Ca3CrS5 in P63/mcm by ML-r²SCAN+rVV10 -> phonon free energy F_ph(50 K) 38.1 meV atom⁻¹
H₁₂C₁₃BrN₁₁ in No. 14 by ML-r²SCAN+rVV10 shifted to the HSE06 gap -> estimated onset–gap separation (E_onset − E_gap) 0.049 eV
Se(SbO₃)(SbO₄) in No. 198 by ML-r²SCAN+U -> mean atomic volume 14.5 Å3/atom
Sr₂GeTe₂S₂ in No. 11 by ML-r²SCAN+rVV10 shifted to the HSE06 gap -> birefringence Δn at 589 nm 0.50
BiSb3S6 in R3m by ML-r²SCAN+rVV10 -> estimated rate of change of the minimum vertical gap with the natural logarithm of volume 3.45 eV
Mg₉Ge₃PbS₁₃ in No. 2 by ML-DFT (r2SCAN) -> hole Fröhlich coupling constant 2.19
VMo2CrCo6Si2 in P1 by ML-DFT (r2SCAN) -> volume magnetization μ_0M 0.393 T
ZrPdPtGa in No. 119 by ML-DFT (r2SCAN) -> shear sound velocity 1.75 km/s
FrOs(PO₄)₂ in No. 147 by ML-DFT (r2SCAN) -> m*_DOS (electrons) 6.2 m₀
La₂Zn₂Ga₄Si₇Ni₅ in No. 81 by ML-DFT (r2SCAN) -> imaginary part of the dielectric constant due to interband transitions at 3 eV 19.0
Na2LiNpI6 in Pmna by ML-r²SCAN+rVV10 -> splitting between the top valence band and the next same-spin band 0.002 eV
SiN glass (atomic ratio Si:N = 52:48, mass density 2.742 g cm⁻³) by ML-r²SCAN+rVV10 (remark: a learned potential made the glass) -> average bond length 1.864 Å